Estimated by a model fitted to DFT

rhombohedral barium hexafluorogermanate (11-20) covered by trigonal CaCd2Sb2(10-11) by surrogate r2SCAN+rVV10 -> work of separation 0.4 J/m²
tetragonal dizirconium silicide (101) covered by cubic YIr2(100) by surrogate r2SCAN+rVV10 -> work of separation 4.5 J/m²
cubic indium antimonide (100) covered by C11b TaNi2(001) by surrogate r2SCAN+rVV10 (remark: this method failed a lab check: work of separation) -> work of separation 2.5 J/m²
orthorhombic zinc chloride (010) covered by cubic indium phosphide (110) by surrogate r2SCAN+rVV10 -> work of separation 0.7 J/m²
rhombohedral zirconium dichloride (0001) covered by cubic PtAl(111) by surrogate r2SCAN+rVV10 (remark: this method failed a lab check: work of separation) -> work of separation 0.4 J/m²
P213 PtAl(100) on C2/c LiTa3O8(110) by surrogate r2SCAN+rVV10 (remark: this method failed a lab check: work of separation) -> work of separation 0.9 J/m²
cerium(001) deposited on lanthanum oxyorthosilicate (−101) by surrogate r2SCAN+rVV10 (remark: this method failed a lab check: a work of adhesion's change between two substrates) -> work of separation 1.2 J/m²
P41212 MgAs4(101) on P63mc GaN(11-20) by surrogate r2SCAN+rVV10 -> work of separation 1.1 J/m²
B3 beryllium telluride (100) covered by monoclinic alumina(100) by surrogate r2SCAN+rVV10 -> work of separation 0.9 J/m²
quartz-type aluminum arsenate (0001) covered by β-DyH2(111) by surrogate r2SCAN+rVV10 (remark: this method failed a lab check: work of separation) -> work of separation 2.2 J/m²
P-3m1 BaMg2Sb2(10-11) on R-3m BaSiF6(11-20) by surrogate r2SCAN+rVV10 -> work of separation 0.4 J/m²
3C-Ag(110) covered by α-Ga(111) by surrogate r2SCAN+rVV10 -> work of separation 1.9 J/m²
I4/mcm RbN3(001) on Fm-3m KCl(100) by surrogate r2SCAN+rVV10 -> work of separation 0.3 J/m²
orthorhombic SrGd2O4(001) covered by orthorhombic perovskite calcium manganite (010) by surrogate r2SCAN+rVV10 -> work of separation 1.6 J/m²
orthorhombic iridium monosilicide (011) covered by CuAu-type NbIr(101) by surrogate r2SCAN+rVV10 -> work of separation 3.8 J/m²
Fm-3m Ag(100) on P63/mmc Zr3Al3C5(0001) by surrogate r2SCAN+rVV10 -> work of separation 2.4 J/m²